Estimates for ideal, clean interfaces

{"formula": "Pt(111)/Nb3Si2(100) stack", "xc": "surrogate r²SCAN+rVV10", "work of interfacial separation [J/m^2]": 4.95}
{"formula": "R3m NiS(10-11) on Fm-3m HfN(100)", "xc": "surrogate r²SCAN+rVV10", "work of interfacial separation [J/m^2]": 2.31}